Estimated by a model fitted to DFT

InGaZnO4 (P2/m), lithium substituting for zinc beside iron substituting for indium, an ordered alloy
functional: estimated HSE06
association energy for Fe_In(0) + Li_Zn(0) → Fe_In–Li_Zn(0): 0.25 eV

m-ZrO2, nearest-neighbor pair of an O_i interstitial and a P atom occupying an O site
functional: ML-estimated HSE06
charge-neutral pair binding energy: 2.93 eV

rhombohedral LaAlO3, substitutional As on the La sublattice next to the O vacancy
functional: ML-HSE06
binding energy for E_F pinned at mid-gap: 0.76 eV

alpha-Al2O3 (R-3c), P-on-Al substitution paired with P occupying one Al site at nearest-neighbour distance
functional: ML-estimated HSE06
charge-conserving binding energy for P_Al(-2) + P_Al(0) → P_Al–P_Al(-2): 2.14 eV

4H-SiC, platinum atom occupying a carbon site beside a phosphorus atom occupying a carbon site
functional: surrogate HSE06
binding energy (positive if they attract) (P_C(+1) + Pt_C(0) → P_C–Pt_C(+1)): 0.1 eV

fluorite CaF2, Si substituting for Ca immediately neighbouring an interstitial Mn atom
functional: estimated HSE06
binding energy (positive if they attract) (Fermi level at the conduction band's bottom): 1.76 eV

bixbyite Sc2O3, nearest-neighbour pair of F at an interstitial site and a single C atom replacing Sc
functional: ML-estimated HSE06
E_B (neutral): 4.69 eV

bixbyite In2O3 (Ia-3), nearest-neighbor pair of a N_i interstitial and zinc substituting for indium
functional: ML-HSE06
energy released by the reaction Zn_In(-1) + N_i(+2) → Zn_In–N_i(+1): 1.73 eV